ZnRhCuPd [F-43m, No. 216]
functional: ML-DFT (r2SCAN)
predicted E_gap: 0.00 eV

AlGe7 [P2_13, No. 198]
functional: ML-r²SCAN+rVV10
predicted E_gap: 0.00 eV